A machine-learned model estimated all of the following values to approximate the stated functional; they are not calculations or measurements. Some random noise has been added.

The value we adopt for the surrogate HSE06 pairing energy (neutral defects, positive = bound) of Nb on Ge's site next to interstitial Ni in zinc-blende SiGe (F-43m, an ordered alloy) is 2.44 eV.
With surrogate HSE06, the binding energy (positive if they attract) (between neutral defects) for the lanthanum-sulfur pair (La_Si–S_i) in zinc-blende Si0.5Ge0.5 (modeled as an ordered alloy) is 2.1 eV.
Method: surrogate HSE06; property: attachment energy (one extra neutral interstitial joining a neutral cluster, positive if bound); structure: a vacancy with three S on neighbouring lattice sites in diamond cubic Si after capturing an interstitial W atom; value: 1.34 eV.
For a system consisting of Ca on Ge's site next to Li on Ge's site in diamond-cubic Ge (Fd-3m), the surrogate HSE06 E_b (neutral pair from neutral constituents, positive = bound) is 2.8 eV.
